{"formula": "junction between AlAs1−xPx (x = 0.375) and In0.25Al0.6875Ga0.0625As, strained to InP (001)", "xc": "ML-HSE06 + SOC", "remark": "this method failed a lab check", "electron barrier from the first layer into the second [eV]": 0.35}